Estimated by a model fitted to DFT

We ran estimated r²SCAN+rVV10 on AuSn(10-11) (P6$_{3}$/mmc)/NbGa$_{3}$(101) (I4/mmm) and found that its work of separation is 2.1 J/m^2. When NbIr$_{3}$(110) (Pm-3m)/barium molybdate (001) (I4$_{1}$/a) is calculated with estimated r²SCAN+rVV10 (remark: this method failed a lab check: work of separation), the work of separation is 1.3 J/m^2. We ran estimated r²SCAN+rVV10 on TiIr$_{3}$(100) (Pm-3m)/zirconium digermanide (001) (Cmcm) and found that its work of separation is 4.3 J/m^2. We ran estimated r²SCAN+rVV10 on P63/mmc Hf2S(0001) on F-43m BeSe(110) (remark: this method failed a lab check: work of separation) and found that its work of separation is 2 J/m^2. We ran estimated r²SCAN+rVV10 on YGe(001) (Cmcm)/thallium bromide (100) (Pm-3m) (remark: this method failed a lab check: work of separation) and found that its work of separation is 0.7 J/m^2. We ran estimated r²SCAN+rVV10 on YRh$_{2}$(110) (Fd-3m)/scandium(III) sulfide (001) (Fddd) (remark: this method failed a lab check: work of separation) and found that its work of separation is 1.9 J/m^2. We ran estimated r²SCAN+rVV10 on Pm-3m BaNbO3(110) on I-42m Cu2ZnGeSe4(101) (remark: this method failed a lab check: work of separation) and found that its work of separation is 1.3 J/m^2. When tungsten(110) (Im-3m)/calcium hexafluoroplatinate (01-12) (R-3) is calculated with estimated r²SCAN+rVV10 (remark: this method failed a lab check: work of separation), the work of separation is 2.1 J/m^2. When NbPd$_{3}$(112) (I4/mmm)/carbon(0001) (P6$_{3}$/mmc) is calculated with estimated r²SCAN+rVV10, the work of separation is 0.7 J/m^2. When I4/mmm MoSi2(101) on P4/mbm YB4(110) is calculated with estimated r²SCAN+rVV10, the work of separation is 3.1 J/m^2. When Zr$_{5}$Te$_{4}$(110) (I4/m)/lead titanate (100) (Pm-3m) is calculated with estimated r²SCAN+rVV10 (remark: this method failed a lab check: work of separation), the work of separation is 1.4 J/m^2. When Fm-3m Ca(111) on F-43m BAs(110) is calculated with estimated r²SCAN+rVV10 (remark: this method failed a lab check: work of separation), the work of separation is 1.9 J/m^2. When dicalcium silicide (001) (Pnma)/RbYS$_{2}$(11-20) (R-3m) is calculated with estimated r²SCAN+rVV10, the work of separation is 0.7 J/m^2. When Sr$_{4}$As$_{2}$O(001) (I4/mmm)/yttrium dititanate (100) (Fd-3m) is calculated with estimated r²SCAN+rVV10, the work of separation is 1.7 J/m^2. We ran estimated r²SCAN+rVV10 on Cmcm CrB(010) on Pm-3m SrTiO3(110) (remark: this method failed a lab check: work of separation) and found that its work of separation is 1.9 J/m^2. When cesium bromide (100) (Pm-3m)/neodymium diselenide (100) (P2$_{1}$/c) is calculated with estimated r²SCAN+rVV10, the work of separation is 0.4 J/m^2. We ran estimated r²SCAN+rVV10 on iron diarsenide (101) (Pnnm)/tin selenide (010) (Cmcm) and found that its work of separation is 1.2 J/m^2. We ran estimated r²SCAN+rVV10 on tungsten disilicide (001) (I4/mmm)/ruthenium monosilicide (110) (P2$_{1}$3) (remark: this method failed a lab check: work of separation) and found that its work of separation is 3.8 J/m^2. We ran estimated r²SCAN+rVV10 on a silver(001) coating on rutile-type titanium dioxide (110) (remark: this method failed a lab check: a work of adhesion's change between two substrates) and found that its work of separation is 1.1 J/m^2. When NdPt$_{2}$(100) (Fd-3m)/hafnium dodecaboride (110) (Fm-3m) is calculated with estimated r²SCAN+rVV10, the work of separation is 4 J/m^2. When Gd$_{3}$BiO$_{3}$(100) (C2/m)/strontium stannate (010) (Pnma) is calculated with estimated r²SCAN+rVV10, the work of separation is 2 J/m^2. When Zr$_{3}$O(0001) (R-3c)/iridium(100) (Fm-3m) is calculated with estimated r²SCAN+rVV10, the work of separation is 6.4 J/m^2. When ScPt$_{3}$(110) (Pm-3m)/indium(001) (I4/mmm) is calculated with estimated r²SCAN+rVV10, the work of separation is 3.5 J/m^2. When lithium(100) (Im-3m)/Th$_{2}$N$_{2}$Te(101) (I4/mmm) is calculated with estimated r²SCAN+rVV10 (remark: this method failed a lab check: work of separation), the work of separation is 1.1 J/m^2. We ran estimated r²SCAN+rVV10 on indium monosulfide (010) (Pnnm)/Bi$_{2}$In$_{4}$S$_{9}$(001) (P2$_{1}$/m) and found that its work of separation is 0.8 J/m^2. When Cu$_{3}$Al(001) (Pmmn)/MnPd(001) (P4/mmm) is calculated with estimated r²SCAN+rVV10, the work of separation is 3.3 J/m^2. We ran estimated r²SCAN+rVV10 on I41/a BaWO4(001) on Cmme Pb2OClF(010) and found that its work of separation is 0.5 J/m^2. When K$_{2}$HgO$_{2}$(001) (I4/mmm)/NaRhO$_{2}$(10-14) (R-3m) is calculated with estimated r²SCAN+rVV10, the work of separation is 0.4 J/m^2. We ran estimated r²SCAN+rVV10 on titanium(0001) (P6$_{3}$/mmc)/trivanadium silicide (100) (Pm-3n) and found that its work of separation is 4.5 J/m^2. When trititanium aluminide (0001) (P6$_{3}$/mmc)/germanium(110) (Fd-3m) is calculated with estimated r²SCAN+rVV10 (remark: this method failed a lab check: work of separation), the work of separation is 3.1 J/m^2. When molybdenum dioxide (101) (P4$_{2}$/mnm)/BaMg$_{2}$Bi$_{2}$(0001) (P-3m1) is calculated with estimated r²SCAN+rVV10 (remark: this method failed a lab check: work of separation), the work of separation is 1.3 J/m^2. We ran estimated r²SCAN+rVV10 on a nickel(001) coating on WSi-ended pentatungsten trisilicide (110) (remark: this method has passed no lab check, and failed one on pairs that react) and found that its work of separation is 5 J/m^2.